Estimates, from a fitted model

Table. ML-estimated stiffness coefficient C11 [GPa].
ISn3 | 50
Fe2.74Co0.07Sr0.03O4 | 302
Ta0.44Ir0.56 | 457
AlPdCl5 | 20.7
DyPd2Ge2 | 176
CrGa2 | 133
CrGe2 | 211
ZrTe2O8 [P213] | 185
NbB12 | 470
EuTi0.77Nb0.23O3 | 297
Bi2Pt0.75Pb0.25 | 108
GaMo3As7 | 241
Tl3AsTe3 | 27.4
Ho0.071Be0.071Al0.9088Cu2.9492 | 166
Co0.98Hf0.02 | 261
Cs2LiPtCl7 | 22.9